Estimated by a model fitted to DFT

{"compound": "tetragonal TiAl(001) grown on tetragonal Pb2ZrTiO6(100) [perovskite (110)]", "method": "ML-r2SCAN+rVV10", "remark": "this method failed a lab check: work of separation", "separation work [J/m²]": 3.13}
{"compound": "P41212 Ti5Si4(100) on F-43m BAs(111)A", "method": "ML-r2SCAN+rVV10", "remark": "this method failed a lab check: work of separation", "separation work [J/m²]": 2.56}
{"compound": "Td-TaIrTe4(001) grown on tetragonal ZrO2(101)", "method": "ML-r2SCAN+rVV10", "remark": "this method failed a lab check: work of separation", "separation work [J/m²]": 0.43}
{"compound": "Cmcm Hf3AlN(010) on Fm-3m ThO2(110)", "method": "ML-r2SCAN+rVV10", "remark": "this method failed a lab check: work of separation", "separation work [J/m²]": 1.68}
{"compound": "C15 YNi2(100) grown on hexagonal YCu5(10-10)", "method": "ML-r2SCAN+rVV10", "separation work [J/m²]": 2.97}
{"compound": "tetragonal W2B(101) grown on tetragonal MnAl(001)", "method": "ML-r2SCAN+rVV10", "separation work [J/m²]": 5}
{"compound": "R-3m PdCoO2(0001) on P6/mmm SrPd5(0001)", "method": "ML-r2SCAN+rVV10", "separation work [J/m²]": 3.96}
{"compound": "hexagonal Co(10-10) grown on tetragonal ThOTe(001)", "method": "ML-r2SCAN+rVV10", "remark": "this method failed a lab check: work of separation", "separation work [J/m²]": 1.28}
{"compound": "Fm-3m Xe(110) on Fm-3m SrSe(100)", "method": "ML-r2SCAN+rVV10", "separation work [J/m²]": 0.14}
{"compound": "tetragonal NbP(001) grown on CdSb-type ZnAs(100)", "method": "ML-r2SCAN+rVV10", "remark": "this method failed a lab check: work of separation", "separation work [J/m²]": 2.68}
{"compound": "fcc Al(100) grown on hexagonal NiSb(10-10)", "method": "ML-r2SCAN+rVV10", "separation work [J/m²]": 1.38}
{"compound": "Ccce AuSn4(001) on I4/mmm In(001)", "method": "ML-r2SCAN+rVV10", "separation work [J/m²]": 0.97}
{"compound": "Pnma CaH2(011) on P42/mmc PtS(110)", "method": "ML-r2SCAN+rVV10", "separation work [J/m²]": 2.39}
{"compound": "cubic ScS(100) grown on cubic HoTl(100)", "method": "ML-r2SCAN+rVV10", "separation work [J/m²]": 1.87}
{"compound": "hexagonal YCu5(0001) grown on trigonal Sb2Te(0001)", "method": "ML-r2SCAN+rVV10", "separation work [J/m²]": 1.45}
{"compound": "β′-NbRu(101) grown on zircon-type ZrSiO4(100)", "method": "ML-r2SCAN+rVV10", "remark": "this method failed a lab check: work of separation", "separation work [J/m²]": 1.51}
{"compound": "trigonal TiSe2(0001) grown on cubic RbH(100)", "method": "ML-r2SCAN+rVV10", "remark": "this method failed a lab check: work of separation", "separation work [J/m²]": 0.36}
{"compound": "delafossite PtCoO2(01-12) grown on fcc Ni(110)", "method": "ML-r2SCAN+rVV10", "separation work [J/m²]": 2.81}
{"compound": "Pm-3m SmRh(111) on F-43m AlSb(110)", "method": "ML-r2SCAN+rVV10", "remark": "this method failed a lab check: work of separation", "separation work [J/m²]": 2.26}
{"compound": "Fm-3m HoS(100) on F-43m VFeSb(100)", "method": "ML-r2SCAN+rVV10", "remark": "this method failed a lab check: work of separation", "separation work [J/m²]": 1.75}
{"compound": "cementite-type Cr3C(011) grown on cubic LaAlO3(110)", "method": "ML-r2SCAN+rVV10", "remark": "this method failed a lab check: work of separation", "separation work [J/m²]": 2.6}
{"compound": "Na(110)–ruthenium diboride-type RuB2(210) interface", "method": "ML-r2SCAN+rVV10", "remark": "this method has passed no lab check, and failed one on pairs that react", "ideal work of separation (W_sep) [J/m²]": 1.76}
{"compound": "rhombohedral InSe(0001) grown on hexagonal SrIn2P2(0001)", "method": "ML-r2SCAN+rVV10", "separation work [J/m²]": 0.71}
{"compound": "R-3m RbHoO2(0001) on R3m ZrCl2(0001)", "method": "ML-r2SCAN+rVV10", "separation work [J/m²]": 0.18}
{"compound": "trigonal Ta2C(01-11) grown on cubic La(111)", "method": "ML-r2SCAN+rVV10", "separation work [J/m²]": 2.7}
{"compound": "rhombohedral NiTiO3(0001) grown on orthorhombic Si2N2O(010)", "method": "ML-r2SCAN+rVV10", "separation work [J/m²]": 2.04}
{"compound": "trigonal SiTe2(10-10) grown on hexagonal Pt2Si3(0001)", "method": "ML-r2SCAN+rVV10", "separation work [J/m²]": 1.61}
{"compound": "monoclinic MgGeO3(110) grown on tetragonal GeO2(100)", "method": "ML-r2SCAN+rVV10", "separation work [J/m²]": 0.97}
{"compound": "C2/c LiTa3O8(110) on P-31m CdAs2O6(10-10)", "method": "ML-r2SCAN+rVV10", "separation work [J/m²]": 0.83}
{"compound": "orthorhombic PtGe2(110) grown on hexagonal ZrB2(11-20)", "method": "ML-r2SCAN+rVV10", "separation work [J/m²]": 2.72}
{"compound": "orthorhombic Co2Si(001) grown on monoclinic MgWO4(110)", "method": "ML-r2SCAN+rVV10", "remark": "this method failed a lab check: work of separation", "separation work [J/m²]": 1.27}
{"compound": "fcc Th(100) grown on rock-salt KI(100)", "method": "ML-r2SCAN+rVV10", "remark": "this method failed a lab check: work of separation", "separation work [J/m²]": 0.39}